Machine-learning estimates, not calculations

YB2(10-11) [P6/mmm] grown on Er(0001) [P63/mmc]
functional: surrogate r2SCAN+rVV10
W_sep: 2.66 J m⁻²

MoO2(100) [P42/mnm] grown on LaS(100) [Fm-3m]
functional: surrogate r2SCAN+rVV10
W_sep: 1.94 J m⁻²

Pm-3m LaPb3(111) on Pbcn Mo2C(101)
functional: surrogate r2SCAN+rVV10
W_sep: 2.61 J m⁻²

TaAs(001) [I41md] grown on HfO2(010) [Pbca]
functional: surrogate r2SCAN+rVV10
remark: this method failed a lab check: work of separation
W_sep: 2.81 J m⁻²

Ti3AlC2(0001) [P63/mmc] grown on HfB12(100) [Fm-3m]
functional: surrogate r2SCAN+rVV10
W_sep: 5.21 J m⁻²

Hf2Si(211) [I4/mcm] grown on Co(0001) [P63/mmc]
functional: surrogate r2SCAN+rVV10
W_sep: 4.15 J m⁻²

WC(10-10) [P-6m2] grown on AgAlSe2(110) [I-42d]
functional: surrogate r2SCAN+rVV10
remark: this method failed a lab check: work of separation
W_sep: 1.17 J m⁻²

ZrRh3(110) [Pm-3m] grown on LaCuO3(11-20) [R-3c]
functional: surrogate r2SCAN+rVV10
W_sep: 3.95 J m⁻²

CoAl(110) on top of Nb2O5(100)
functional: surrogate r2SCAN+rVV10
remark: this method failed a lab check: a work of adhesion's change between two substrates
W_sep: 1.25 J m⁻²

TiSi2(010) [Fddd] grown on CsS(011) [Immm]
functional: surrogate r2SCAN+rVV10
remark: this method failed a lab check: work of separation
W_sep: 0.39 J m⁻²

Pm-3n Nb3Ge(100) on R-3m RbDyO2(10-14)
functional: surrogate r2SCAN+rVV10
remark: this method failed a lab check: work of separation
W_sep: 1.68 J m⁻²

BaS3(100) [P-421m] grown on RuAl2(001) [Fddd]
functional: surrogate r2SCAN+rVV10
W_sep: 1.56 J m⁻²

Pd13Te3(111) [Fd-3m] grown on Ta2AlC(0001) [P63/mmc]
functional: surrogate r2SCAN+rVV10
W_sep: 4.6 J m⁻²

I4/mcm Mo5Si3(100) on I4/mmm Ca4P2O(001)
functional: surrogate r2SCAN+rVV10
remark: this method failed a lab check: work of separation
W_sep: 2.07 J m⁻²

RbLuS2(10-11) [R-3m] grown on MgAl2C2(10-11) [P-3m1]
functional: surrogate r2SCAN+rVV10
W_sep: 0.57 J m⁻²

MoP(10-10) [P-6m2] grown on YVO4(110) [I41/amd]
functional: surrogate r2SCAN+rVV10
remark: this method failed a lab check: work of separation
W_sep: 0.67 J m⁻²